Estimates, from a fitted model

Columns: ML-estimated volume per atom V₀ [Å³ per atom]; ML-estimated point of fusion [kelvins]; ML-estimated Vickers hardness [GPa]
La2 O12 Se1 Te3 = 15.25, 1200, 3.81
Mo1 O4 Zr1 = 11.24, 2100, 12.1
F10 Na2 Nb1 Sm1 = 13.96, 770, 2.08
SrNd2NiO5 = 13.96, 2200, 6.9
Co1 N3 O2 Se3 = 19.25, 590, 2.30
Cd1 Co4 Dy1 = 14.91, 1500, 3.90
Ge2 Mg1 Pt1 = 17.40, 1200, 4.02
Ba1 Zn2 = 26.8, 810, 1.77
Ag2 N1 O6 P2 Sm1 = 13.48, 1200, 4.29
F8 H1 K1 Ni2 Rb2 = 14.45, 1000, 1.73
AlNiPO5 = 11.08, 1700, 9.0
Ag2 Cd1 O16 Re4 = 15.28, 800, 2.83
Cr1 O6 Ru1 Sr2 = 11.81, 2000, 11.3
Co1 O4 Sc1 Zn2 = 11.27, 1900, 6.5
Ba1 Mg2 Sn2 = 29.1, 1300, 2.42
Te2Cu3Cl2O6 = 16.26, 940, 3.05